Machine-learning estimates, not calculations

| Crystal | Method | Work of separation (WoS) [J m⁻²] |
|---|---|---|
| Ta<sub>2</sub>B(001) grown on Mo<sub>2</sub>GaC(0001) | surrogate r2SCAN+rVV10 | 5.79 |
| Co<sub>2</sub>MnAl(111) grown on Nb<sub>2</sub>GaC(0001) | surrogate r2SCAN+rVV10 | 4.89 |